Machine-learning estimates, not calculations

HfO2 [Pca21], Nb on Hf's site next to Sr on Hf's site; ML-hybrid DFT (HSE06); binding energy of the complex (Nb_Hf (q = 0) + Sr_Hf (q = -2) ⇌ (Nb_Hf–Sr_Hf) (q = -2), energy released on pairing) 0.21 eV